Approximate values from a learned model for possibly hypothetical materials (not first-principles results):

We ran ML-r2SCAN with HSE06's shift on amorphous Al60Si37Mo3 oxynitride with 50% N (remark: a learned potential made the glass; this method failed a lab check) and found that its predicted Tauc gap is 4.3 eV.